{"formula": "RaSrSe2", "sg": "R-3m", "xc": "ML-r2SCAN+rVV10", "mean electron effective mass [electron masses]": 0.41}
{"formula": "Si3Ge–Ge0.2Zr0.8O2 interface", "xc": "ML-r2SCAN with hybrid band edges", "remark": "a learned potential made the glass; this method failed a lab check", "electron barrier [eV]": 1.45}
{"formula": "TiTaCrRh", "sg": "P4mm", "xc": "ML-r2SCAN meta-GGA", "plasma frequency [eV]": 3.40}
{"formula": "Nb3Sb4", "sg": "P63/m", "case": "(11-20) facet", "xc": "ML-r2SCAN meta-GGA", "work function [eV]": 4.55}